* Cr5Sn2N3 in R-3m: ML-r2SCAN estimated Eg 0.00 eV